# Predictions of a model fitted to DFT for materials that may not exist

Task: estimate the ML-r2SCAN+rVV10 with HSE06 band edges result for RuIn3(101)/Ba2ZnO3(010).
Answer: hole barrier from the film into the substrate 2.21 eV

Task: estimate the ML-r2SCAN+rVV10 with HSE06 band edges result for R-3m BaSiF6(11-20) on Fm-3m Cs2PtCl6(111).
Answer: hole barrier from the film into the substrate -2.64 eV

Task: estimate the ML-r2SCAN+rVV10 with HSE06 band edges result for LaScO3(001)/Cu2HgSiTe4(110).
Answer: hole barrier from the film into the substrate -2.28 eV

Q: What does ML-r2SCAN+rVV10 with HSE06 band edges give for Au2O3(100)/AlN(11-20)?
A: The hole barrier from the film into the substrate is 0.22 eV.

Q: What does ML-r2SCAN+rVV10 with HSE06 band edges give for ZnGa2S4(100)/rhombohedral Al2O3(11-23), lattice match 2?
A: The hole barrier from the film into the substrate is 0.03 eV.

Task: estimate the ML-r2SCAN+rVV10 with HSE06 band edges result for Mg2Si(111)/Ba2HfS4(001).
Answer: hole barrier from the film into the substrate 2.05 eV

Q: What does ML-r2SCAN+rVV10 with HSE06 band edges give for cubic ZnS(110)/HfGeTe4(010)?
A: The hole barrier from the film into the substrate is -1.66 eV.

Q: What does ML-r2SCAN+rVV10 with HSE06 band edges give for Zn3P2(100)/CuInS2(110), lattice match 2?
A: The hole barrier from the film into the substrate is 0.58 eV.

Q: What does ML-r2SCAN+rVV10 with HSE06 band edges give for Ba2SnO4(001)/Ge(110)?
A: The hole barrier from the film into the substrate is -3.04 eV.

Q: What does ML-r2SCAN+rVV10 with HSE06 band edges give for Fm-3m LiCl(100) on P63/mmc GaS(0001)?
A: The hole barrier from the film into the substrate is -1.78 eV.

Task: estimate the ML-r2SCAN+rVV10 with HSE06 band edges result for CdZnTe2(100) [zincblende (110)]/Li2Te(110).
Answer: hole barrier from the film into the substrate 0.60 eV

Q: What does ML-r2SCAN+rVV10 with HSE06 band edges give for CdZnTe2(100) [zincblende (110)]/SrF2(110)?
A: The hole barrier from the film into the substrate is 4.88 eV.

Q: What does ML-r2SCAN+rVV10 with HSE06 band edges give for MgBr2(0001)/MgNb2O6(100)?
A: The hole barrier from the film into the substrate is -1.40 eV.

Q: What does ML-r2SCAN+rVV10 with HSE06 band edges give for Fm-3m NaI(100) on Imma SiB3(110), fit 2?
A: The hole barrier from the film into the substrate is -1.60 eV.

Q: What does ML-r2SCAN+rVV10 with HSE06 band edges give for Si(110)/BaSnO3(110)?
A: The hole barrier from the film into the substrate is 2.84 eV.

Q: What does ML-r2SCAN+rVV10 with HSE06 band edges give for Fm-3m SrO(100) on I41/amd TiO2(112)?
A: The hole barrier from the film into the substrate is 2.72 eV.

Q: What does ML-r2SCAN+rVV10 with HSE06 band edges give for P42/mnm ZnF2(110) on Cmc21 Cs2S3(010)?
A: The hole barrier from the film into the substrate is -4.75 eV.

Task: estimate the ML-r2SCAN+rVV10 with HSE06 band edges result for Pnma SrZnO2(100) on I4/mcm Ba3SiO5(001).
Answer: hole barrier from the film into the substrate -0.76 eV

Q: What does ML-r2SCAN+rVV10 with HSE06 band edges give for ScAl3C3(0001)/LaNbO4(110)?
A: The hole barrier from the film into the substrate is 4.47 eV.

Task: estimate the ML-r2SCAN+rVV10 with HSE06 band edges result for C2/m AlWO4(20-1) on I41/a BaMoO4(101).
Answer: hole barrier from the film into the substrate 0.14 eV

Task: estimate the ML-r2SCAN+rVV10 with HSE06 band edges result for BP(110)/AgLaOS(102).
Answer: hole barrier from the film into the substrate 0.40 eV

Q: What does ML-r2SCAN+rVV10 with HSE06 band edges give for ThS2(001)/WSe2(0001), lattice match 2?
A: The hole barrier from the film into the substrate is -0.01 eV.

Task: estimate the ML-r2SCAN+rVV10 with HSE06 band edges result for BaSnO3(100)/MgSe(100).
Answer: hole barrier from the film into the substrate -2.44 eV

Task: estimate the ML-r2SCAN+rVV10 with HSE06 band edges result for Rb3AuO(110)/MoSe2(0001).
Answer: hole barrier from the film into the substrate 0.66 eV

Q: What does ML-r2SCAN+rVV10 with HSE06 band edges give for Y2Ge2O7(100)/Si(111), lattice match 2?
A: The hole barrier from the film into the substrate is -3.97 eV.

Task: estimate the ML-r2SCAN+rVV10 with HSE06 band edges result for KCuO2(110)/FeSe2(010).
Answer: hole barrier from the film into the substrate -1.15 eV

Q: What does ML-r2SCAN+rVV10 with HSE06 band edges give for KMgF3(110)/BaO2(110)?
A: The hole barrier from the film into the substrate is -4.88 eV.

Q: What does ML-r2SCAN+rVV10 with HSE06 band edges give for TlBiTe2(0001)/InGaP2(112) [zincblende (110)]?
A: The hole barrier from the film into the substrate is 0.59 eV.

Q: What does ML-r2SCAN+rVV10 with HSE06 band edges give for Pm-3m ScF3(110) on R-3m CuCrO2(1-102)?
A: The hole barrier from the film into the substrate is -4.97 eV.

Task: estimate the ML-r2SCAN+rVV10 with HSE06 band edges result for Ba2MgWO6(110)/Y3GaO6(110).
Answer: hole barrier from the film into the substrate -0.10 eV

Q: What does ML-r2SCAN+rVV10 with HSE06 band edges give for BaSrTi2O6(110) [perovskite (100)]/Cu2CdSnS4(001)?
A: The hole barrier from the film into the substrate is -1.39 eV.

Task: estimate the ML-r2SCAN+rVV10 with HSE06 band edges result for Cmcm AgCuS(010) on Fm-3m NaBr(100).
Answer: hole barrier from the film into the substrate 1.21 eV